Surrogate-model predictions

1. Nb$_{2}$Se$_{9}$ (001) [P$\bar{1}$] deposited on CuRhO$_{2}$ (01$\bar{1}$2) [R$\bar{3}$m]: estimated r²SCAN+rVV10 work of separation (WoS) 1.57 J/m²
2. ZrN (100) [Fm$\bar{3}$m] deposited on Ba$_{3}$SiO$_{5}$ (001) [I4/mcm]: estimated r²SCAN+rVV10 (remark: this method failed a lab check: work of separation) work of separation (WoS) 1.15 J/m²
3. Rh (111) bonded to anti-rutile-structured Ti$_{2}$N (101): estimated r²SCAN+rVV10 (remark: this method has passed no lab check, and failed one on pairs that react) interfacial cleavage energy 4.39 J/m²
4. La (111) [Fm$\bar{3}$m] deposited on MoS$_{2}$ (0001) [R3m]: estimated r²SCAN+rVV10 (remark: this method failed a lab check: work of separation) work of separation (WoS) 1.37 J/m²
5. NiSb (0001) [P6$_{3}$/mmc] deposited on Co (10$\bar{1}$1) [P6$_{3}$/mmc]: estimated r²SCAN+rVV10 work of separation (WoS) 3.49 J/m²
6. Au (001) bonded to Sn-terminated 211 MAX-structured Ti$_{2}$SnC (0001): estimated r²SCAN+rVV10 (remark: this method has passed no lab check, and failed one on pairs that react) interfacial cleavage energy 2.13 J/m²
7. Lu (0001) [P6$_{3}$/mmc] deposited on Fe$_{2}$B (101) [I4/mcm]: estimated r²SCAN+rVV10 work of separation (WoS) 3.82 J/m²
8. Cmc21 MoP2(010) on P21/c Ba3P14(010): estimated r²SCAN+rVV10 (remark: this method failed a lab check: work of separation) work of separation (WoS) 0.8 J/m²